Estimates for ideal, clean interfaces

{"compound": "spinel ZnRh2O4 (110) covered by hexagonal SrAs (10-10)", "method": "ML-predicted r2SCAN+rVV10", "work of separation (WoS) [J/m2]": 3.39}
{"compound": "Pm-3m MgAu(110) on Fm-3m K2Se(111)", "method": "ML-predicted r2SCAN+rVV10", "remark": "this method failed a lab check: work of separation", "work of separation (WoS) [J/m2]": 0.48}